SrCa2CdO4 (R-3m); ML-r2SCAN; electron effective mass 0.42 m0